Estimated by a model fitted to DFT

Within estimated r2SCAN+rVV10, Ca₃BN₃ (110) covered by Co₂FeAl (111) (remark: this method failed a lab check: work of separation) is found to have a work of separation per unit area of 2.3 J m-2. Fd-3m HfMo2(110) on F-43m ZnTe(110) was studied in estimated r2SCAN+rVV10 (remark: this method failed a lab check: work of separation), where its work of separation per unit area equals 2.3 J m-2. Within estimated r2SCAN+rVV10, Pm-3m AuZn(100) on P4/nmm ZrSiS(001) is found to have a work of separation per unit area of 1 J m-2. Within estimated r2SCAN+rVV10, Cu₂GeS₃ (010) covered by YPo (100) (remark: this method failed a lab check: work of separation) is found to have a work of separation per unit area of 1.6 J m-2.